Approximate values: calculated results with some random noise added.

Within approximate r2SCAN, the vacancy formation energy E_f for diffusion of Au-site Pt via Au vacancies in Au comes to about 0.21 eV.
In the approximate r2SCAN description of Ni migration by the vacancy mechanism in Ru (P63/mmc, hcp, on Ru's site, paired with a vacancy of Ru), the vacancy formation energy E_f is 2.95 eV.
With the approximate r2SCAN functional, the vacancy formation energy E_f for Mo migration by the vacancy mechanism in Ti (P63/mmc, hcp, on Ti's site, paired with a vacancy of Ti) works out to 2.6 eV.
At the approximate r2SCAN level, the vacancy formation energy E_f for diffusion of Nb-site Mn via Nb vacancies in Nb is about 2.7 eV.
Entry for diffusion of Pt-site Cu via Pt vacancies in Pt: approximate r2SCAN vacancy formation energy E_f = about 0.31 eV.
The entry for Ta migration by the vacancy mechanism in Mo (Im-3m, bcc, on Mo's site, paired with a vacancy of Mo) records the approximate r2SCAN vacancy formation energy E_f as 3.48 eV.
The approximate r2SCAN value of the vacancy formation energy E_f for Ru migration by the vacancy mechanism in Ti (P63/mmc, hcp, on Ti's site, paired with a vacancy of Ti) is about 2.69 eV.
Note that the approximate r2SCAN vacancy formation energy E_f for diffusion of Cu-site Ru via Cu vacancies in Cu is about 1.5 eV.
With approximate r2SCAN, the vacancy formation energy E_f for diffusion of Rh-site Si via Rh vacancies in Rh is about 1.7 eV.
We consider diffusion of Ta-site Au via Ta vacancies in bcc Ta, for which the approximate r2SCAN vacancy formation energy E_f is 3.1 eV.
Going by approximate r2SCAN, the vacancy formation energy E_f for diffusion of Ru-site Zn via Ru vacancies in Ru should be about 2.74 eV.
Result for diffusion of Al-site In via Al vacancies in Al, approximate r2SCAN level, vacancy formation energy E_f: about 0.50 eV.
